A fitted model's guesses (not simulated directly).

We ran ML-r2SCAN+rVV10 on C18H8Ag3N3S3 (space group C2/c) and found that its energy difference between the first and second conduction bands is 0.00 eV.
We ran ML-r2SCAN+rVV10 on C₁₄H₁₄O₇Zn (space group P2₁) and found that its energy difference between the first and second conduction bands is 0.04 eV.
When Sr₂Y₃ScGe₆O₂₀ (space group P2₁/m) is calculated with ML-r²SCAN, the energy difference between the first and second conduction bands is 0.76 eV.
When AgTaPtS₅ (space group P1̄) is calculated with ML-r2SCAN+rVV10, the energy difference between the first and second conduction bands is 0.42 eV.